NaYF4 (space group I4/mcm); ML-hybrid DFT (HSE06); optical index n 1.451
Zn(NH2)2 (space group P21/c); ML-DFT (r2SCAN); optical index n 1.69
SrMn3(P2O7)2 (space group Pna21); ML-r2SCAN+U and HSE06; optical index n 1.655
LiBeGaO3 (space group P21/c); ML-PBE0, of the electrons alone, at long wavelengths; optical index n 1.70
Na2Zr2N8O (space group Imm2); ML-r2SCANh, of the electrons alone, at long wavelengths; optical index n 1.99
ZnMo2SbO8 (space group C2/c); ML-DFT (r2SCAN); optical index n 2.55
Hf2ZrGeO8 (space group I-42m); ML-hybrid DFT (HSE06); optical index n 2.08
La4Nb3Ir3S4O16 (space group Pnnm, No. 58); ML-r2SCAN, of the electrons alone, at long wavelengths; optical index n 2.55
BaLaSiN3 (space group Cmce, No. 64); ML-hybrid DFT (HSE06); optical index n 2.38
SrHfGe2O7 (space group C2); ML-hybrid DFT (HSE06); optical index n 1.79
AlIr(OH)6 (space group R-3, No. 148); ML-PBEsol+U; optical index n 1.87
AgZnRhF6 (space group P-31c); ML-hybrid DFT (HSE06); optical index n 1.608